Surrogate-model predictions

ML-HSE06 hybrid DFT predicts that the (K_i + V_Ga) complex in GaP (remark: shallow levels aren't counted) has a transition level above valence band (0/-1) of 0.38 eV.
ML-HSE06 hybrid DFT gives Ba on Ga's site next to Ca on Ga's site in wurtzite GaN (space group P63mc) (remark: shallow levels aren't counted) a transition level above valence band (0/-1) of 1.06 eV.
ML-estimated HSE06 hybrid DFT gives the (C_i + W_B) complex in h-BN (space group P63/mmc, No. 194) (remark: shallow levels aren't counted) a transition level above valence band (0/-1) of 3.64 eV.
ML-estimated HSE06 hybrid DFT gives the (F_i + Sb_Mo) complex in molybdenite (MoS2) (space group P63/mmc, No. 194) (remark: shallow levels aren't counted) a transition level above valence band (-1/-2) of 0.3 eV.
ML-HSE06 hybrid DFT gives the (Te_O + Ca_Zr) complex in monoclinic O2Zr (space group P21/c, No. 14) (remark: shallow levels aren't counted) a transition level above valence band (+2/0) of 1.78 eV.
ML-predicted HSE06 hybrid DFT predicts that the (Cu_i + C_O) complex in alpha-Al2O3 (remark: shallow levels aren't counted) has a transition level above valence band (-1/-3) of 8.07 eV.
estimated HSE06 hybrid DFT predicts that B on Cu's site next to N on O's site in Cu2O (space group Pn-3m) (remark: shallow levels aren't counted) has a transition level above valence band (+1/0) of 1.48 eV.
surrogate HSE06 hybrid DFT predicts that the (Li_Hf + La_Hf) complex in ordered Hf0.5Zr0.5O2 (space group Pc, No. 7) (an ordered alloy) (remark: shallow levels aren't counted) has a transition level above valence band (+2/+1) of 0.49 eV.
estimated HSE06 hybrid DFT predicts that Fe on Si's site next to S on Si's site in 4H-SiC (space group P63mc) (remark: shallow levels aren't counted) has a transition level above valence band (+1/0) of 2 eV.
surrogate HSE06 hybrid DFT gives the (K_i + S_F) complex in CaF2 (space group Fm-3m, No. 225) (remark: shallow levels aren't counted) a transition level above valence band (+2/+1) of 3.33 eV.
surrogate HSE06 hybrid DFT predicts that O on Si's site next to Zn on Si's site in zinc-blende SiGe (space group F-43m) (an ordered alloy) (remark: shallow levels aren't counted) has a transition level above valence band (0/-1) of 0.7 eV.
ML-estimated HSE06 hybrid DFT predicts that the (P_N + La_Si) complex in β-N4Si3 (remark: shallow levels aren't counted) has a transition level above valence band (0/-1) of 2.27 eV.